- hexagonal BaGa2 in P6/mmm: ML-PBEsol bulk resistivity at room temperature 77 micro-ohm cm
- YCu2Ge in I41/amd: ML-r2SCAN bulk resistivity at room temperature 27 micro-ohm cm
- La3Bi2Te in Immm: ML-r2SCAN bulk resistivity at room temperature 27 micro-ohm cm
- cubic BaCaLaPt4 in Fd-3m: ML-r2SCAN bulk resistivity at room temperature 31 micro-ohm cm
- orthorhombic AuCu3Ga2MgPd4 in Cmcm: ML-PBEsol with spin–orbit coupling bulk resistivity at room temperature 8 micro-ohm cm
- tetragonal AuSb3Zr2 in P-4m2: ML-r2SCAN bulk resistivity at room temperature 40 micro-ohm cm
- AlCu2 in Fd-3m: ML-r2SCAN bulk resistivity at room temperature 6 micro-ohm cm
- Y5In4 in P63/mcm: ML-r2SCAN bulk resistivity at room temperature 143 micro-ohm cm